# Surrogate-model predictions (not first-principles results)

ML-r2SCAN+rVV10 run on TiAlOx glass (Ti:Al = 92:8) (remark: a learned potential made the glass) finished: formation energy = -3.3 eV/atom
ML-r2SCAN+rVV10 run on amorphous Mg39In26Al22Zn13 oxide (remark: a learned potential made the glass) finished: formation energy = -2.5 eV/atom
ML-DFT-r2SCAN run on Co–B–P glass (13 at.% Co, 27 at.% B and 60 at.% P) (remark: a learned potential made the glass) finished: formation energy = -0.1 eV/atom
ML-r2SCAN+rVV10 run on Sn–Si–Te glass (14 at.% Sn, 13 at.% Si and 73 at.% Te) (remark: a learned potential made the glass) finished: formation energy = 0.0 eV/atom
ML-r2SCAN+rVV10 run on Si0.51P0.29W0.15Ba0.05Ox glass (remark: a learned potential made the glass) finished: formation energy = -2.6 eV/atom
ML-r2SCAN+rVV10 run on amorphous Fe51Co41Si8 oxynitride with 46% N (remark: a learned potential made the glass) finished: formation energy = -1.0 eV/atom
ML-r2SCAN+rVV10 run on Sn–As–F glass (19 at.% Sn, 10 at.% As and 71 at.% F) (remark: a learned potential made the glass) finished: formation energy = -2.0 eV/atom
ML-r2SCAN+rVV10 run on amorphous B79Al12Si9 oxide (remark: a learned potential made the glass) finished: formation energy = -2.6 eV/atom
ML-r2SCAN+rVV10 run on Sn0.61W0.24Si0.15Ox glass (remark: a learned potential made the glass) finished: formation energy = -2.0 eV/atom
ML-DFT-r2SCAN run on W–N glass (34 at.% W and 66 at.% N) (remark: a learned potential made the glass) finished: formation energy = -0.4 eV/atom
ML-r2SCAN+rVV10 run on SiNH glass (atomic ratio Si:N:H = 32:62:6, ρ = 2.571 g/cm³) (remark: a learned potential made the glass) finished: formation energy = -0.9 eV/atom
ML-r2SCAN+rVV10 run on Ta–In–Ga–Te glass (29 at.% Ta, 27 at.% In, 16 at.% Ga and 28 at.% Te) (remark: a learned potential made the glass) finished: formation energy = -0.1 eV/atom
ML-r2SCAN+rVV10 run on LaSiOx glass (La:Si = 77:23) (remark: a learned potential made the glass) finished: formation energy = -3.6 eV/atom
ML-DFT-r2SCAN run on glassy Fe–Nb–B (72 at.% Fe, 11 at.% Nb and 17 at.% B) (remark: a learned potential made the glass) finished: formation energy = 0.0 eV/atom
ML-r2SCAN+rVV10 run on In0.6Sn0.35Si0.05Ox glass (remark: a learned potential made the glass) finished: formation energy = -1.8 eV/atom
ML-r2SCAN+rVV10 run on amorphous Sn73Ga15Rh6W6 oxide (remark: a learned potential made the glass) finished: formation energy = -1.8 eV/atom
ML-r2SCAN+rVV10 run on W0.64Sr0.25Al0.11Ox glass (remark: a learned potential made the glass) finished: formation energy = -2.6 eV/atom
ML-r2SCAN+rVV10 run on In0.64Hf0.36Ox glass (remark: a learned potential made the glass) finished: formation energy = -2.5 eV/atom
ML-r2SCAN+rVV10 run on silicon strontium phosphorus oxynitride glass (Si0.42Sr0.32P0.26O0.387N0.948) (remark: a learned potential made the glass) finished: formation energy = -1.7 eV/atom
ML-r2SCAN+rVV10 run on amorphous N85Al15 oxide (remark: a learned potential made the glass) finished: formation energy = -1.3 eV/atom
ML-r2SCAN+rVV10 run on Ge–Se–S glass (9 at.% Ge, 36 at.% Se and 55 at.% S) (remark: a learned potential made the glass) finished: formation energy = 0.0 eV/atom
ML-r2SCAN+rVV10 run on Sc0.48Bi0.35Ti0.17Ox glass (remark: a learned potential made the glass) finished: formation energy = -2.9 eV/atom
ML-DFT-r2SCAN run on amorphous Ti40Co33Ta17W10 (remark: a learned potential made the glass) finished: formation energy = 0.0 eV/atom
ML-r2SCAN+rVV10 run on amorphous Hf31Al32Ti25Sr12 oxide (remark: a learned potential made the glass) finished: formation energy = -3.4 eV/atom
ML-r2SCAN+rVV10 run on Sn–Ge–Te–Se glass (5 at.% Sn, 18 at.% Ge, 3 at.% Te and 74 at.% Se) (remark: a learned potential made the glass) finished: formation energy = -0.1 eV/atom
ML-DFT-r2SCAN run on amorphous Y63B23La14 (remark: a learned potential made the glass) finished: formation energy = 0.0 eV/atom
ML-r2SCAN+rVV10 run on Hf0.63Nb0.22Zr0.15Ox glass (remark: a learned potential made the glass) finished: formation energy = -3.5 eV/atom
ML-r2SCAN+rVV10 run on amorphous Hf30W24Al24Ta22 oxide (remark: a learned potential made the glass) finished: formation energy = -3.0 eV/atom
ML-r2SCAN+rVV10 run on hafnium magnesium oxynitride glass (Hf0.81Mg0.19O1.551N0.172) (remark: a learned potential made the glass) finished: formation energy = -3.4 eV/atom
ML-DFT-r2SCAN run on amorphous Fe62B31Cr7 (remark: a learned potential made the glass) finished: formation energy = 0.0 eV/atom
ML-r2SCAN+rVV10 run on W0.54B0.32Bi0.14Ox glass (remark: a learned potential made the glass) finished: formation energy = -2.2 eV/atom
ML-r2SCAN+rVV10 run on amorphous Si40Al36Hf24 oxynitride with 46% N (remark: a learned potential made the glass) finished: formation energy = -2.3 eV/atom